ML estimates

We ran ML-r2SCAN+rVV10 on the (100) surface plane of LaCd₂Ge₆SbTe₁₂ in Pba2 and found that its surface energy is 0.35 J/m2.

When Hf₃FeW₄ in P4/mmm is calculated with ML-r2SCAN, the plasma frequency is 5.04 eV.

When the (110) surface plane of chalcopyrite LiAlTe₂ is calculated with ML-RPBE, the adsorption energy of CO by RPBE is -0.35 eV.

When Rb₉Tl₃Ag₃S₅ in R3̄ is calculated with ML-r2SCAN+rVV10, the formation energy is -0.79 eV/atom.

We ran ML-r2SCAN+rVV10 on cubic mercuric fluoride (110) grown on cubic scandium oxide (100) (remark: this method failed a lab check) and found that its work of separation is 2.17 J/m².

We ran ML-r2SCAN on the (112) surface of Mg2Ta2O7 in C2/m and found that its adsorption energy of H2O by r2SCAN is -1.20 eV.

When amorphous Zr0.8Nb0.2O2.1 on InAs is calculated with ML-r2SCAN with hybrid band edges (remark: a learned potential made the glass; this method failed a lab check), the electron barrier is 2.51 eV.

We ran ML-r2SCAN+rVV10 on C12H8AgF6N6P in P-1 and found that its formation energy is -0.47 eV/atom.

When P63/mmc Zr(0001) on Pnma YAlO3(001) is calculated with ML-r2SCAN+rVV10 with HSE06 band edges (remark: this method failed a lab check), the electron barrier is 2.62 eV.

When Va_Co⁰ in Fe₅Co₆Ge in Immm (Co-rich) is calculated with ML-r2SCAN, the formation energy is 1.69 eV.

When the (013) surface plane of Sc₂Fe₂Zn in Immm is calculated with ML-r2SCAN, the surface energy is 1.61 J/m2.

We ran ML-r2SCAN on amorphous SiO2/HfO2 with an oxide layer of 75% Th and 25% Ce (remark: a learned potential made the glass; this method failed a lab check; the HfO2 is largely crystalline) and found that its threshold shift is -0.440 V.

When AgBi₅Nb₄O₁₈ in Cm is calculated with ML-HSE06, the predicted band gap is 3.47 eV.

When Va_O⁰ in Ca₃Mg₃Mo₂O₁₂ in Fm3̄ (O-rich) is calculated with ML-r2SCAN, the formation energy is 4.76 eV.

When the (013) surface of KPbBiSe3 in P21/m is calculated with ML-r2SCAN+rVV10, the surface energy is 0.37 J/m2.

We ran ML-r2SCAN on GeSi₅ in Pbam and found that its mean electron effective mass is 0.30 m_e.

When orthorhombic TaNi₃(010) grown on orthorhombic germanium difluoride (100) is calculated with ML-r2SCAN+rVV10 (remark: this method failed a lab check), the work of separation is 1.96 J/m².

We ran ML-r2SCAN+rVV10 with HSE06 band edges on Ni_In in BaIn₄As₄Se in R3m (under the most favorable growth conditions for the defect) (remark: further charges may be stable) and found that its formation energy with Fermi level in mid gap is 1.62 eV.

We ran ML-HSE06 on the (101̄7) surface plane of BeNi₂Pd₂F₁₄ in R3̄m (from the bulk band edges) and found that its ionization energy is 10.87 eV.

We ran ML-HSE06+SOC on InAs/AlAs0.5625P0.4375 on GaAs(110) (remark: this method failed a lab check) and found that its electron barrier from the first layer into the second is 0.61 eV.

When KCd13 in Fm-3c is calculated with ML-r2SCAN, the bulk modulus is 49.4 GPa.

When ruthenium(0001) bonded to orthorhombic perovskite-type lanthanum gallate (120) is calculated with ML-r2SCAN+rVV10 (remark: this method failed a lab check), the work of separation is 1.67 J/m².

We ran ML-r2SCAN on FeGeN₂ in Pna2₁ and found that its mean electron effective mass is 1.09 m_e.

We ran ML-r2SCAN on the (101̄1) surface plane of Nb₂SC in P6₃/mmc and found that its surface energy is 1.51 J/m2.

When the tetragonal thorium oxyselenide (001)/monoclinic gallium oxide (100) heterointerface is calculated with ML-r2SCAN+rVV10 with HSE06 band edges, the valence offset (film less substrate) is 1.40 eV.

When CsMgCrF6 in P312 is calculated with ML-r2SCAN+U (remark: without LO-TO splitting), the highest zone-center phonon frequency is 576 cm-1.

When a stack with a mixed oxide of cerium (75%) and lithium (25%) between amorphous SiO₂ and amorphous HfO₂ is calculated with ML-r2SCAN (remark: a learned potential made the glass; this method failed a lab check; the HfO2 is largely crystalline), the threshold shift is -0.605 V.

When amorphous Sb73La17Al10 oxide is calculated with ML-r2SCAN (remark: a learned potential made the glass), the predicted gap with tail states is 2.75 eV.

We ran ML-r2SCAN on CaGeWO₆ in P3̄1c and found that its hole mass is 5.1 m_e.

When Ta(110) on YOF(0001) (rhombohedral oxyfluoride structure) is calculated with ML-r2SCAN+rVV10 with HSE06 band edges, the electron barrier is 2.40 eV.

We ran ML-r2SCANh on Sr2Y2O5 in P-1 and found that its static dielectric constant is 13.8.

We ran ML-r2SCAN with HSE06 band edges on Sr_Te in SrSnTe₂ in C2/m (under the most favorable growth conditions for the defect) (remark: further charges may be stable) and found that its formation energy with Fermi level in mid gap is 3.18 eV.